Estimated by a model fitted to DFT

[ML-predicted r²SCAN] Y3Al5O12 (space group Ia-3d), Ge migration by the interstitial mechanism, garnet, charge 0: migration barrier = 0.59 eV
[estimated r²SCAN] fluorite-type cobalt disilicide, vacancy-mediated silver diffusion on the silicon sublattice: migration barrier = 1.81 eV
[ML-r²SCAN] orthorhombic yttrium fluoride, Coᵢ migration, charge state 0: migration barrier = 0.78 eV
[ML-predicted r²SCAN] LaAlO3 (space group R-3c), Sb migration by the interstitial mechanism, rhombohedral, charge -1: migration barrier = 0.89 eV
[ML-estimated r²SCAN] rutile germania, Pdᵢ migration, charge state +2: migration barrier = 1.04 eV
[surrogate r²SCAN] zinc oxide, vacancy-mediated indium diffusion on the zinc sublattice, charge state -1: migration barrier = 1.2 eV
[ML-predicted r²SCAN] germanium, Crᵢ migration, charge state +2: migration barrier = 0.52 eV
[ML-predicted r²SCAN] orthorhombic nickel monosilicide, vacancy-mediated chlorine diffusion on the silicon sublattice: migration barrier = 1.54 eV
[ML-r²SCAN] α-quartz silica, vacancy-mediated bromine diffusion on the oxygen sublattice, charge state +3: migration barrier = 3.68 eV
[estimated HSE] ZrSiO4 (space group I41/amd), Be migration by the interstitial mechanism, zircon-type, charge +2: migration barrier = 0.55 eV
[ML-r²SCAN] polar orthorhombic hafnia, vacancy-mediated copper diffusion on the hafnium sublattice, charge state -6: migration barrier = 2.26 eV
[ML-predicted r²SCAN] MgO (space group Fm-3m), P migration by the vacancy mechanism, rock-salt, on O's site, paired with a vacancy of O, charge +1: migration barrier = 3.11 eV
[ML-r²SCAN] tetragonal tin monoxide, vacancy-mediated carbon diffusion on the oxygen sublattice, charge state 0: migration barrier = 1.5 eV
[estimated HSE] orthorhombic disilicon dinitride oxide, Cᵢ migration, charge state 0: migration barrier = 1.25 eV
[ML-predicted r²SCAN] β-gallium(III) oxide, Ptᵢ migration, charge state +1: migration barrier = 0.56 eV
[ML-r²SCAN] rutile titanium dioxide, vacancy-mediated chlorine diffusion on the oxygen sublattice, charge state +1: migration barrier = 2.47 eV
[ML-estimated HSE] monoclinic zirconium dioxide, Moᵢ migration, charge state +4: migration barrier = 2.3 eV
[surrogate r²SCAN] zinc-blende boron nitride, Crᵢ migration, charge state +1: migration barrier = 1.95 eV
[ML-estimated r²SCAN] AlAs (space group F-43m), Ar migration by the interstitial mechanism, zinc-blende, charge 0: migration barrier = 1.13 eV
[ML-predicted r²SCAN] diamond-cubic carbon, Feᵢ migration, charge state +2: migration barrier = 2.76 eV
[surrogate r²SCAN] SnO2 (space group P42/mnm), Lu migration by the vacancy mechanism, rutile, on Sn's site, paired with a vacancy of Sn, charge -5: migration barrier = 3.01 eV
[ML-estimated HSE] ordered ferroelectric Hf₀.₅Zr₀.₅O₂, Crᵢ migration, charge state +1: migration barrier = 2.38 eV
[ML-predicted r²SCAN] TiN (space group Fm-3m), Br migration by the vacancy mechanism, rock-salt, on Ti's site, paired with a vacancy of Ti: migration barrier = 3.78 eV
[estimated r²SCAN] fluorite-type calcium fluoride, Asᵢ migration, charge state +1: migration barrier = 1.14 eV
[surrogate HSE] In2O3 (space group Ia-3), H migration by the interstitial mechanism, bixbyite, charge -1: migration barrier = 1.44 eV
[surrogate HSE] zinc-blende ZnS, Gaᵢ migration, charge state -1: migration barrier = 0.88 eV
[ML-predicted r²SCAN] cuprite copper(I) oxide, Feᵢ migration, charge state +3: migration barrier = 0.62 eV
[surrogate r²SCAN] β-silicon nitride, vacancy-mediated gallium diffusion on the nitrogen sublattice, charge state -1: migration barrier = 4.61 eV
[ML-estimated HSE] zinc-blende boron arsenide, vacancy-mediated molybdenum diffusion on the boron sublattice, charge state +2: migration barrier = 4.13 eV
[estimated HSE] θ-aluminum oxide, vacancy-mediated potassium diffusion on the aluminum sublattice, charge state -5: migration barrier = 2.68 eV
[ML-predicted r²SCAN] rock-salt tantalum carbide, vacancy-mediated molybdenum diffusion on the carbon sublattice: migration barrier = 4.47 eV
[ML-r²SCAN] zinc telluride, interstitial vanadium diffusion, charge state 0: migration barrier = 1.01 eV